At the ML-r²SCAN level, Mg2TiRuN4 (I-4m2) shows a predicted band gap of 0.0 eV.